# Approximate values from a learned model for materials that may not exist (not calculations)

[ML-r2SCAN meta-GGA] TaSeS2 (F-43m): room-temperature resistivity = 89 micro-ohm cm
[ML-r2SCAN meta-GGA] Sc3Sb2Te (P-3m1): room-temperature resistivity = 23 micro-ohm cm
[ML-r2SCAN meta-GGA] hexagonal strontium palladium antimonide (SrPdSb) (P63/mmc): room-temperature resistivity = 31 micro-ohm cm
[ML-r2SCAN meta-GGA] trigonal Cs6Ba4Te2I3Cl3 (P-3m1): room-temperature resistivity = 51 micro-ohm cm
[ML-DFT (PBEsol)] orthorhombic Sr2ScAl2Co7Ge4 (Pmm2): room-temperature resistivity = 42 micro-ohm cm
[ML-r2SCAN meta-GGA] trigonal Na2Zn8Ga7Sn3 intermetallic (P3m1): room-temperature resistivity = 29 micro-ohm cm
[ML-r2SCAN meta-GGA] Sc5VC4 (C2/m): room-temperature resistivity = 84 micro-ohm cm
[ML-r2SCAN meta-GGA] monoclinic gold vanadium antimonide (Au2VSb) (C2/m): room-temperature resistivity = 63 micro-ohm cm
[ML-r2SCAN meta-GGA] orthorhombic ZrRhBi intermetallic (Pnma): room-temperature resistivity = 80 micro-ohm cm
[ML-r2SCAN meta-GGA] orthorhombic CaAgIn4 intermetallic (Cmcm): room-temperature resistivity = 21 micro-ohm cm
[ML-r2SCAN meta-GGA] monoclinic In6Ge2S3O (P2/m): room-temperature resistivity = 65 micro-ohm cm
[ML-DFT (PBEsol)] Ta9Ti3Si2N9 (R-3m): room-temperature resistivity = 50 micro-ohm cm
[ML-r2SCAN meta-GGA] orthorhombic yttrium scandium sulfide (Y5Sc2S8) (Immm): room-temperature resistivity = 31 micro-ohm cm
[ML-r2SCAN meta-GGA] monoclinic Ca7Sc4Co14Ge3B14 (P21): room-temperature resistivity = 52 micro-ohm cm
[ML-r2SCAN meta-GGA] hexagonal Sc3AlGa3 intermetallic (P6/mmm): room-temperature resistivity = 41 micro-ohm cm
[ML-r2SCAN meta-GGA] hexagonal lanthanum nickel germanide (LaNi4Ge) (P6/mmm): room-temperature resistivity = 26 micro-ohm cm
[ML-DFT (PBEsol)] orthorhombic Ba9Y6Cu4Pd6 intermetallic (Pmmn): room-temperature resistivity = 117 micro-ohm cm
[ML-r2SCAN meta-GGA] cubic BaMg2 intermetallic (Fd-3m): room-temperature resistivity = 39 micro-ohm cm
[ML-DFT (PBEsol)] orthorhombic thorium aluminum carbide (Th2Al2C3) (Pnnm): room-temperature resistivity = 61 micro-ohm cm
[ML-r2SCAN meta-GGA] InMgAl (P3m1): room-temperature resistivity = 8 micro-ohm cm
[ML-r2SCAN meta-GGA] orthorhombic Cd9AgTe3Pd7 (F222): room-temperature resistivity = 31 micro-ohm cm
[ML-r2SCAN meta-GGA] orthorhombic Li6Sc5Te2C26 (Amm2): room-temperature resistivity = 11 micro-ohm cm
[ML-r2SCAN meta-GGA] monoclinic LaMgB2Pd6 (C2): room-temperature resistivity = 31 micro-ohm cm
[ML-DFT (PBEsol)] monoclinic La2PtIn intermetallic (P2/m): room-temperature resistivity = 68 micro-ohm cm
[ML-r2SCAN meta-GGA] HfZr5N5 (C2/m): room-temperature resistivity = 40 micro-ohm cm
[ML-r2SCAN meta-GGA] cubic scandium hafnium germanide (Sc3HfGe4) (Pm-3m): room-temperature resistivity = 28 micro-ohm cm
[ML-DFT (PBEsol)] hexagonal YGa5 intermetallic (P6/mmm): room-temperature resistivity = 24 micro-ohm cm
[ML-DFT (PBEsol)] tetragonal lanthanum diantimonide (LaSb2) (I41/amd): room-temperature resistivity = 43 micro-ohm cm
[ML-r2SCAN meta-GGA] cubic thorium niobium carbide (Th3NbC4) (Pm-3m): room-temperature resistivity = 62 micro-ohm cm
[ML-r2SCAN meta-GGA] SmIrGa5 (P4/mmm): room-temperature resistivity = 17 micro-ohm cm
[ML-PBEsol+SOC] tetragonal LaPd4Al8 intermetallic (I4/mmm): room-temperature resistivity = 18 micro-ohm cm
[ML-r2SCAN meta-GGA] hexagonal Ca7Rh3 intermetallic (P63mc): room-temperature resistivity = 45 micro-ohm cm